These calculated values have been blurred a little, so none is exact.

Based on approximate HSE06, the migration barrier (within the (0 0 1) plane) for interstitial N (N_i) diffusion in lithium metatantalate (R3c, rhombohedral, +3 charge state) is estimated at 0.9 eV.
For vacancy-assisted diffusion of substitutional Ta on Ti sites in titanium(IV) carbide (Fm-3m, rock-salt) (remark: The search reached its limit of time before it had tried every likely hop, so a lower path is likelier than usual; The C atoms round a vacancy of Ti can bond to each other in many ways, of which a search meets only some), approximate r2SCAN gives the migration barrier (in all three dimensions) as 7.32 eV.
Approximate r2SCAN migration barrier (along [1 1 0]) for S migration by the interstitial mechanism in GeO2 (P42/mnm, rutile, charge +2): 2.39 eV.
The table lists the approximate r2SCAN migration barrier (along [0 1 0]) for vacancy-assisted diffusion of substitutional C on O sites in zirconium(IV) oxide (P2_1/c, monoclinic, neutral) as 2.70 eV.
With the approximate HSE06 functional, the migration barrier (along [1 -1 0]) for vacancy-assisted diffusion of substitutional N on O sites in hafnium(IV) oxide (P2_1/c, monoclinic, +1 charge state) works out to about 1.93 eV.
Approximate r2SCAN predicts the migration barrier (in all three dimensions) for Sb migration by the interstitial mechanism in In2O3 (Ia-3, bixbyite, charge +5) (remark: In r2SCAN a form with the displaced host atom further from the guest, or the host further rearranged, lies up to 1.4 eV below the lowest compact form) to be about 1.97 eV.
